Calculated results with some random noise added

approximate DFT-HSE06 run on ferroelectric orthorhombic HfO2, defect pair of O-site C and O-site N finished: transition level above valence band (0/-1) = 3.93 eV
approximate DFT-HSE06 run on diamond cubic Si, defect pair of As at a substitutional site and Sb at a substitutional site finished: binding energy (positive if they attract) (between neutral defects) = 0.52 eV
approximate DFT-r2SCAN run on hexagonal La2O3, O-vacancy-assisted migration of O-site F, 1+ charge state (remark: At the highest saddle the closed shell isn't the lowest electronic state; In r2SCAN a state with 2 unpaired electrons is lower at the lowest form or the saddle, and no path was calculated in it) finished: migration barrier (within the (0 0 1) plane) = 1.76 eV
approximate DFT-HSE06 run on ZrHfO4 in Pc, #7, defect pair of O-site C and an interstitial H atom, atomically ordered alloy finished: transition level below conduction band (+5/+3) = 3.37 eV
approximate DFT-HSE06 run on beta-Si3N4, defect pair of a Si antisite on the N site and an interstitial O atom (remark: Si_N–O_i(+1) can rearrange into a lower defect; the host may rearrange around Si_N–O_i(+1); Si_N–O_i can rearrange into a lower defect) finished: transition level above valence band (+1/-1) = 2.02 eV
approximate DFT-r2SCAN run on wurtzite BeO, O-vacancy-assisted migration of O-site Cl, 3+ charge state (remark: The guest and the vacancy have formal charges of one sign, so they may repel, and be kept together only by the definition) finished: migration barrier (within the (0 0 1) plane) = 2.21 eV
approximate DFT-HSE06 run on theta-Al2O3, aluminum–oxygen divacancy finished: binding energy (positive if they attract) (v_Al(-1) + v_O(+2) → v_Al–v_O(+1)) = 2.98 eV
approximate DFT-HSE06 run on alpha-quartz SiO2 in P3221, N on O's site next to interstitial Na finished: binding energy (positive if they attract) (between neutral defects) = 5.06 eV
approximate DFT-r2SCAN run on β-Ga2O3, Ga-vacancy-assisted migration of Ga-site Ca, 4- charge state (remark: The guest and the vacancy have formal charges of one sign, so they may repel, and be kept together only by the definition; In r2SCAN a form with the empty site further from the guest, or the host further rearranged, lies up to 0.5 eV below the lowest compact form; The r2SCAN search in 90 sites also met a path whose top is at only about 1.8 eV) finished: migration barrier (along [0 1 0]) = 2.11 eV
approximate DFT-HSE06 run on zincblende AlAs in F-43m, #216, defect pair of As-site C and an As vacancy defect finished: binding energy (positive if they attract) (between neutral defects) = 2.05 eV
approximate DFT-HSE06 run on diamond-cubic Ge in Fd-3m, As on Ge's site next to interstitial F finished: binding energy (positive if they attract) (Fermi level at the conduction band's bottom) = 0.48 eV
approximate DFT-r2SCAN run on hcp Co, Co-vacancy-assisted migration of Co-site Sn finished: migration barrier (in all three dimensions) = 0.84 eV
approximate DFT-HSE06 run on wurtzite AlN in P63mc, B on Al's site next to Hf on Al's site finished: transition level above valence band (+1/0) = 4.92 eV
approximate DFT-HSE06 run on monoclinic ZrO2, defect pair of Zr-site Ga and an interstitial F atom (remark: Ga_Zr–F_i(+1) can rearrange into a lower defect; a lower state of Ga_Zr–F_i(+1) may be missing) finished: transition level below conduction band (+1/0) = 5.27 eV
approximate DFT-r2SCAN run on GeO2 in P42/mnm, Li migration by the interstitial mechanism, rutile, charge +1 finished: migration barrier (along [0 0 1]) = 0.56 eV
approximate DFT-HSE06 run on hexagonal GaN, N vacancy defect finished: transition level below conduction band (+1/0) = 0.34 eV
approximate DFT-HSE06 run on 4H-SiC, defect pair of Si-site Mg and a Si vacancy defect (remark: Mg_Si–v_Si(-4) may not be converged; Mg_Si–v_Si can rearrange into a lower defect; v_Si(-4) may not be converged; v_Si can rearrange into a lower defect) finished: binding energy (positive if they attract) (Fermi level at the conduction band's bottom) = -2.07 eV
approximate DFT-HSE06 run on InGaZnO4 in P2/m, N on O's site next to W on In's site, an ordered alloy finished: transition level below conduction band (+2/+1) = 0.66 eV
approximate DFT-HSE06 run on periclase (MgO), defect pair of O-site F and a Mg vacancy defect finished: transition level above valence band (0/-1) = 0.61 eV
approximate DFT-HSE06 run on wurtzite ZnO, defect pair of Zn-site Al and Zn-site Al finished: binding energy (positive if they attract) (Fermi level at the valence band's top) = -0.55 eV
approximate DFT-HSE06 run on bixbyite In2O3 in Ia-3, Mg on In's site next to Zn on In's site finished: transition level above valence band (0/-2) = 1.87 eV
approximate DFT-HSE06 run on rhombohedral LaAlO3 in R-3c, N on O's site finished: transition level above valence band (+3/0) = 1.48 eV
approximate DFT-HSE06 run on cubic Sc2O3, defect pair of O-site F and O-site N finished: transition level above valence band (+1/0) = 2.01 eV
approximate DFT-HSE06 run on HfSiO4 in I41/amd, #141, defect pair of O-site F and Si-site P finished: transition level above valence band (0/-4) = 6.77 eV
approximate DFT-HSE06 run on hexagonal BN, defect pair of N-site C and an interstitial H atom finished: binding energy (positive if they attract) (Fermi level at mid-gap) = 3 eV